Surrogate-model predictions

Calculations on Im-3m Ra(110)/Pnma TiSi(001) with ML-r²SCAN+rVV10 yield a work of separation of 1.4 J/m^2.

Calculations on P63mc MoN(10-11) on Pnma MoO3(100) with ML-r²SCAN+rVV10 (remark: this method failed a lab check: work of separation) yield a work of separation of 1.7 J/m^2.

Calculations on the ZrO<sub>2</sub>(001) (baddeleyite structure)–Mg(0001) interface with ML-r²SCAN+rVV10 (remark: this method failed a lab check: a work of adhesion's change between two substrates) yield a work of separation of 1 J/m^2.

With ML-r²SCAN+rVV10, we obtain for the MgCO<sub>3</sub>(10−14) (calcite structure)–Sc(0001) interface (remark: this method failed a lab check: a work of adhesion's change between two substrates) a work of separation of 1 J/m^2.

With ML-r²SCAN+rVV10, we obtain for Fm-3m DyH<sub>2</sub>(111)/F-43m SiC(111)B (remark: this method failed a lab check: work of separation) a work of separation of 3.2 J/m^2.

With ML-r²SCAN+rVV10, we obtain for I4<sub>1</sub>/amd Sn(100)/Fd-3m ZnAl<sub>2</sub>O<sub>4</sub>(111) (remark: this method failed a lab check: work of separation) a work of separation of 2 J/m^2.

Calculations on I4/mcm Hf<sub>2</sub>Si(101)/I4/mcm CoSn<sub>2</sub>(100) with ML-r²SCAN+rVV10 yield a work of separation of 2.4 J/m^2.

Calculations on Pnma NiSi(001) on Pcca BiGaO3(001) with ML-r²SCAN+rVV10 (remark: this method failed a lab check: work of separation) yield a work of separation of 1.8 J/m^2.

Calculations on Im-3m K(110)/P2<sub>1</sub>/c La<sub>2</sub>SiO<sub>5</sub>(010) with ML-r²SCAN+rVV10 (remark: this method failed a lab check: work of separation) yield a work of separation of 0.6 J/m^2.

Calculations on P4<sub>2</sub>/mnm NiF<sub>2</sub>(100)/P-4m2 InGaSb<sub>2</sub>(112) [zincblende (110)] with ML-r²SCAN+rVV10 yield a work of separation of 0.5 J/m^2.

With ML-r²SCAN+rVV10, we obtain for Pm-3m Na3OCl(100) on I-42d AgGaSe2(101) a work of separation of 0.6 J/m^2.

Calculations on P63/mmc Os(0001) on P63/mmc Re(10-10) with ML-r²SCAN+rVV10 yield a work of separation of 5.6 J/m^2.

With ML-r²SCAN+rVV10, we obtain for cubic K2PtCl6 (100) with a tetragonal Fe2B (001) overlayer (remark: this method failed a lab check: work of separation) a work of separation of 0.4 J/m^2.

With ML-r²SCAN+rVV10, we obtain for Cmcm CaPtO<sub>3</sub>(011)/P-3m1 CaMg<sub>2</sub>N<sub>2</sub>(0001) a work of separation of 2 J/m^2.

Calculations on Fd-3m YNi<sub>2</sub>(100)/Fm-3m Al(100) with ML-r²SCAN+rVV10 yield a work of separation of 3.5 J/m^2.

Calculations on Pnma Pt<sub>3</sub>Ge<sub>2</sub>(100)/P2<sub>1</sub>/m TiS<sub>3</sub>(001) with ML-r²SCAN+rVV10 (remark: this method failed a lab check: work of separation) yield a work of separation of 1.2 J/m^2.

With ML-r²SCAN+rVV10, we obtain for Fm-3m Pt(100)/Fm-3m AgCl(100) (remark: this method failed a lab check: work of separation) a work of separation of 1.6 J/m^2.

With ML-r²SCAN+rVV10, we obtain for Im-3m K(100)/Im-3m Mo(111) a work of separation of 1.1 J/m^2.

With ML-r²SCAN+rVV10, we obtain for P-6m2 MoP(10-10)/F-43m BP(110) (remark: this method failed a lab check: work of separation) a work of separation of 1.9 J/m^2.

Calculations on the WSi<sub>2</sub>(101) (molybdenum disilicide structure)–Ca(111) interface with ML-r²SCAN+rVV10 (remark: this method has passed no lab check, and failed one on pairs that react) yield a work of separation of 2.5 J/m^2.

With ML-r²SCAN+rVV10, we obtain for Pnma SrCaGe(001)/P4/nmm SrHCl(001) a work of separation of 0.3 J/m^2.

With ML-r²SCAN+rVV10, we obtain for the MgTiO<sub>3</sub>(0001) (ilmenite structure)–Os(0001) interface (remark: this method failed a lab check: a work of adhesion's change between two substrates) a work of separation of 0.9 J/m^2.

Calculations on Fm-3m TbAs(100)/I4/mmm Cs<sub>2</sub>HgO<sub>2</sub>(001) with ML-r²SCAN+rVV10 (remark: this method failed a lab check: work of separation) yield a work of separation of 0.4 J/m^2.

Calculations on Cmcm CaTi<sub>2</sub>O<sub>4</sub>(001)/Pm-3m Ni<sub>3</sub>Si(100) with ML-r²SCAN+rVV10 yield a work of separation of 2.5 J/m^2.

With ML-r²SCAN+rVV10, we obtain for Fm-3m VH<sub>2</sub>(111)/Fm-3m Ac(110) a work of separation of 1.5 J/m^2.

Calculations on P-4m2 AlInAs<sub>2</sub>(112) [zincblende (110)]/P6<sub>3</sub>/mmc InGaO<sub>3</sub>(0001) with ML-r²SCAN+rVV10 yield a work of separation of 1.7 J/m^2.

With ML-r²SCAN+rVV10, we obtain for Immm CsS(011) on F-43m ZnS(110) a work of separation of 0.2 J/m^2.

With ML-r²SCAN+rVV10, we obtain for R-3m As(0001) on Im-3m Mo(110) a work of separation of 2.1 J/m^2.

Calculations on R-3m B<sub>13</sub>C<sub>2</sub>(0001)/C2/m Pt<sub>3</sub>Si(11-1) with ML-r²SCAN+rVV10 yield a work of separation of 4.4 J/m^2.

With ML-r²SCAN+rVV10, we obtain for I4/mmm SrGa<sub>4</sub>(101)/Fm-3m Co<sub>2</sub>FeAl(100) a work of separation of 3.3 J/m^2.

Calculations on the ZnAl<sub>2</sub>O<sub>4</sub>(001) (spinel structure)–In(101) interface with ML-r²SCAN+rVV10 (remark: this method failed a lab check: a work of adhesion's change between two substrates) yield a work of separation of 0.5 J/m^2.

Calculations on Pnma NiSi(011) on P63/mmc Tl(10-11) with ML-r²SCAN+rVV10 yield a work of separation of 1.4 J/m^2.